Formula	Symmetry	System	Method	Remark	Charge-state transition level (1+/0) referenced to the VBM [eV]
ZnSnGeO4	Pnma	interstitial O	ML-r2SCAN with HSE06 band edges	further charges may be stable	0.62
Li2P2Se6	C2/m, No. 12	V_Se center	ML-HSE06	further charges may be stable	0.24
BiWO4F	C2/m	C on O's site	ML-HSE06	further charges may be stable	2.77
SO3 (sulfur trioxide)	R-3c, No. 167	I_O center	ML-DD-RSH-CAM	further charges may be stable	3.86
KNb3O8	Cmcm	N on O's site	ML-HSE06	further charges may be stable	0.99
ZnGeO3	R-3	F on O's site	ML-HSE06	further charges may be stable	4.45
Sr2VN3	C2/c, No. 15	Sr_i center	ML-HSE06	further charges may be stable	2.41
BaY2SnSe6	Pmn21, No. 31	Zr_Y center	ML-r2SCAN+rVV10 with HSE06 band edges	further charges may be stable	1.16
CaV2O6	C2/m	Br on O's site	ML-r2SCAN with HSE06 band edges	further charges may be stable	2.62
Zn2SnSiN4	Pmn21, No. 31	Mn_Zn center	ML-HSE06	further charges may be stable	0.66
Ag2GeSe2S	Cmc21, No. 36	H_i center	ML-r2SCAN+rVV10 with HSE06 band edges	further charges may be stable	0.87
Mg3HgSe4	P-43m	Se on Hg's site	ML-r2SCAN+rVV10 with HSE06 band edges	further charges may be stable	0.75
BaPt2S3	P41212, No. 92	Br_S center	ML-HSE06	further charges may be stable	1.61
SrCa3Ge2	Pmc21	interstitial Ca	ML-r2SCAN with HSE06 band edges	further charges may be stable	0.80
GeTaN3	P61	N vacancy	ML-r2SCAN with HSE06 band edges	further charges may be stable	2.57
Cd4BeSe5	I-4, No. 82	Al_Be center	ML-r2SCAN+rVV10 with HSE06 band edges	further charges may be stable	1.97
Ag2Ti4O9	C2/m, No. 12	H_i center	ML-DD-RSH-CAM	further charges may be stable	2.88
ReI3	P21/m	Te on I's site	ML-HSE06	further charges may be stable	0.12
C8H4F3N	P21/c, No. 14	O_F center	ML-r2SCAN+rVV10 with HSE06 band edges	further charges may be stable	0.22
RbBiO3	R-3, No. 148	Rb_Bi center	ML-HSE06	further charges may be stable	1.47
Sr2In2O5	C2/m, No. 12	Sn_In center	ML-r2SCAN with HSE06 band edges	further charges may be stable	3.02
BaTiF6 (barium hexafluorotitanate)	R-3m, No. 166	La_Ba center	ML-r2SCAN with HSE06 band edges	further charges may be stable	5.06
Cu2HgSiTe4	I-42m	Pt on Cu's site	ML-DD-RSH-CAM	further charges may be stable	0.63
CaMnTe2	P-4m2, No. 115	Te_Mn center	ML-r2SCAN with HSE06 band edges	further charges may be stable	0.70
Rb2TePtSe	Cm, No. 8	In_Rb center	ML-HSE06	further charges may be stable	0.49
BaSnSb2S6	P21/c	S on Ba's site	ML-r2SCAN+rVV10 with HSE06 band edges	further charges may be stable	0.46
Zn2AlO2N	Cmc21, No. 36	O_N center	ML-r2SCAN with HSE06 band edges	further charges may be stable	3.31
MnIn2F6	P-1, No. 2	Mn_i center	ML-DD-RSH-CAM	further charges may be stable	4.29
La3GaO6	Cmc21, No. 36	Si_Ga center	ML-DD-RSH-CAM	further charges may be stable	6.10
ScGaN2	Pmc21, No. 26	Ni_Sc center	ML-DD-RSH-CAM	further charges may be stable	0.39
TlMgF3 (thallium magnesium fluoride)	P63/mmc, No. 194	V_F center	ML-r2SCAN with HSE06 band edges	further charges may be stable	4.40
Ba2ZrO4	I4/mmm, No. 139	F_O center	ML-HSE06	further charges may be stable	4.67